1. Cr5(PO4)4 (space group P-1): ML-HSE06 hybrid DFT electronic permittivity 3.09
2. orthorhombic Y2TeSe2 (space group No. 71): ML-r2SCAN meta-GGA electronic permittivity by r2SCAN 6.73
3. orthorhombic InBaON (space group No. 26): ML-HSE06 hybrid DFT electronic permittivity 5.01
4. trigonal ZnSi2O5 (space group No. 147): ML-r2SCAN meta-GGA electronic permittivity by r2SCAN 2.56